Estimates for ideal, clean interfaces

hexagonal TlInS2(0001) covered by cubic ScAs(100) by ML-estimated r²SCAN+rVV10 (remark: this method failed a lab check: work of separation) => interface separation energy 0.36 J m⁻²